monolayer TiS3 on In(101)
functional: ML-r²SCAN+rVV10 with HSE06 band edges
remark: this method failed a lab check
electron injection barrier: 0.18 eV

Ru(10-11)/1L arsenene contact
functional: ML-r²SCAN+rVV10 with HSE06 band edges
remark: this method failed a lab check
electron injection barrier: 0.92 eV

Zn(0001)/1L Sb<sub>2</sub>Te<sub>3</sub> contact
functional: ML-r²SCAN+rVV10 with HSE06 band edges
remark: this method failed a lab check
electron injection barrier: -0.18 eV

PdTe<sub>2</sub>/1L ZrNCl contact
functional: ML-r²SCAN+rVV10 with HSE06 band edges
remark: this method failed a lab check
electron injection barrier: 0.28 eV